a-Se42Zr36Sb13As9; ML-r²SCAN with HSE06's shift (remark: a learned potential made the glass; this method failed a lab check); estimated Tauc gap 1.76 eV
amorphous La97Al3 oxynitride with 14% N; ML-r²SCAN with HSE06's shift (remark: a learned potential made the glass; this method failed a lab check); estimated Tauc gap 3.17 eV
a-In2O3-Y2O3-SnO2 (31.8 mol% Y2O3 and 13.1 mol% SnO2, balance In2O3); ML-r²SCAN with HSE06's shift (remark: a learned potential made the glass; this method failed a lab check); estimated Tauc gap 2.83 eV
a-Si0.58Ca0.37Al0.05O1.13N0.32; ML-r²SCAN with HSE06's shift (remark: a learned potential made the glass; this method failed a lab check); estimated Tauc gap 5.49 eV
a-Zn0.93Zr0.07O0.59N0.32; ML-r²SCAN with HSE06's shift (remark: a learned potential made the glass; this method failed a lab check); estimated Tauc gap 2.06 eV
amorphous Ba33B28Si21Al18 oxide; ML-r²SCAN with HSE06's shift (remark: a learned potential made the glass; this method failed a lab check); estimated Tauc gap 6.11 eV
a-Hf0.84Al0.16O0.77N0.77; ML-r²SCAN with HSE06's shift (remark: a learned potential made the glass; this method failed a lab check); estimated Tauc gap 3.32 eV
a-Al2O3-P2O5-CaO (19.8 mol% CaO and 18 mol% P2O5, balance Al2O3); ML-r²SCAN with HSE06's shift (remark: a learned potential made the glass; this method failed a lab check); estimated Tauc gap 6.27 eV
a-Al2O3-TiO2-La2O3 (31.9 mol% Al2O3 and 13 mol% La2O3, balance TiO2); ML-r²SCAN with HSE06's shift (remark: a learned potential made the glass; this method failed a lab check); estimated Tauc gap 4.43 eV
amorphous Ni70Al22Nb8 oxide; ML-r²SCAN with HSE06's shift (remark: a learned potential made the glass; this method failed a lab check); estimated Tauc gap 4.12 eV
a-BaO-HfO2-Ta2O5 (30.2 mol% HfO2 and 11.7 mol% Ta2O5, balance BaO); ML-r²SCAN with HSE06's shift (remark: a learned potential made the glass; this method failed a lab check); estimated Tauc gap 5.21 eV
amorphous SiO2/Ta2O5-doped Al2O3 (16.5 mol% SiO2 and 8.3 mol% Ta2O5); ML-r²SCAN with HSE06's shift (remark: a learned potential made the glass; this method failed a lab check); estimated Tauc gap 5.38 eV
amorphous Hf75Al18Zn7 oxide; ML-r²SCAN with HSE06's shift (remark: a learned potential made the glass; this method failed a lab check); estimated Tauc gap 5.48 eV
a-S45Sb32Te23; ML-r²SCAN with HSE06's shift (remark: a learned potential made the glass; this method failed a lab check); estimated Tauc gap 1.05 eV
amorphous Al2O3/Sc2O3-doped HfO2 (11.3 mol% Al2O3 and 7.7 mol% Sc2O3); ML-r²SCAN with HSE06's shift (remark: a learned potential made the glass; this method failed a lab check); estimated Tauc gap 5.56 eV
amorphous Mg oxide; ML-r²SCAN with HSE06's shift (remark: a learned potential made the glass; this method failed a lab check); estimated Tauc gap 4.18 eV
a-Si0.46B0.29Ga0.15La0.1O1.26N0.31; ML-r²SCAN with HSE06's shift (remark: a learned potential made the glass; this method failed a lab check); estimated Tauc gap 5.39 eV
a-HfO2-TiO2-Ga2O3 (37.8 mol% TiO2 and 11.1 mol% Ga2O3, balance HfO2); ML-r²SCAN with HSE06's shift (remark: a learned potential made the glass; this method failed a lab check); estimated Tauc gap 4.29 eV
a-Al2O3-SiO2-TiO2 (31.6 mol% Al2O3 and 14.5 mol% TiO2, balance SiO2); ML-r²SCAN with HSE06's shift (remark: a learned potential made the glass; this method failed a lab check); estimated Tauc gap 4.44 eV
a-Ti0.93Ca0.07O1.45N0.32; ML-r²SCAN with HSE06's shift (remark: a learned potential made the glass; this method failed a lab check); estimated Tauc gap 3.40 eV
a-CaO-Al2O3-SiO2 (13.4 mol% SiO2 and 11.7 mol% Al2O3, balance CaO); ML-r²SCAN with HSE06's shift (remark: a learned potential made the glass; this method failed a lab check); estimated Tauc gap 5.19 eV
a-Ta2O5-BaO-Al2O3 (37.4 mol% BaO and 15.4 mol% Al2O3, balance Ta2O5); ML-r²SCAN with HSE06's shift (remark: a learned potential made the glass; this method failed a lab check); estimated Tauc gap 4.97 eV
a-WO3-Ta2O5-BaO (32.7 mol% BaO and 21.2 mol% Ta2O5, balance WO3); ML-r²SCAN with HSE06's shift (remark: a learned potential made the glass; this method failed a lab check); estimated Tauc gap 4.50 eV
amorphous Pt41Al33La26 oxide; ML-r²SCAN with HSE06's shift (remark: a learned potential made the glass; this method failed a lab check); estimated Tauc gap 4.04 eV